Machine-learned estimates follow: all values approximate what the named method would give, and none is a calculation or measurement. Some random noise has been added.

The binding energy for neutral defects (energy cost of separating the pair) for the (Cl(Si) + B(Si)) complex in Si-I, according to ML-DFT-HSE06, is 1.3 eV.
According to ML-DFT-HSE06, the pairing energy (neutral defects, positive means attraction) for the Na–S complex (Naᵢ–Sᵢ) in h-BN (P6₃/mmc) equals about 3.85 eV.
The ML-DFT-HSE06 prediction for the trapping energy (energy released when the neutral cluster binds one more neutral interstitial) of the defect in Si made by adding the Mn interstitial to the vacancy-dopant cluster Zn4V is about 1.7 eV.
The ML-DFT-r2SCAN functional places the film-substrate work of separation (including relaxation, with the impurity remaining on the surface where it is more stable) for the Rh (001)/MoN (101̄1) boundary decorated with 5.8 atoms/nm² of Cl (remark: not checked against measurements) at 0.6 J/m2.
Within the ML-DFT-r2SCAN approximation, the relaxed adhesion energy (work per area to split the interface, minimized over which surface keeps the impurity) for the Cu (001)/B-terminated TaB₂ (0001) junction incorporating 5.3 atoms/nm² of N (remark: not checked against measurements) takes the value 2.21 J/m2.
Estimated best-site segregation energy (interface minus semiconductor interior) for substitutional Be at the interface of Ge (100) with an overlayer of HfW₂ (remark: an idealized interface) (ML-DFT-r2SCAN): -1.2 eV.
The complex binding energy (neutral defects, isolated defects minus complex) for Au on Si's site next to interstitial Al in zinc-blende SiGe (F-43m, an ordered alloy), according to ML-DFT-HSE06, is about 2.5 eV.
Entry for a defect pair of a vanadium interstitial and a tungsten interstitial in α-Ge: ML-DFT-HSE06 binding energy E_b for neutral defects (> 0 is attractive) = 1.53 eV.
The ML-DFT-HSE06 result for the interstitial trapping energy of a dopant-vacancy complex of composition Se2V in germanium after capturing one Fe atom in an interstitial position (remark: all defects neutral) is 2.6 eV.
Turning to Sb (0001)/C54-structured TiSi₂ (111) with S at 2.14 monolayer coverage between film and substrate (remark: this method has passed no lab check, and failed one on pairs that react), the ML-r2SCAN+rVV10 work of separation (relaxed, with the impurity staying on whichever surface gives the lower energy) amounts to 0.52 J/m2.
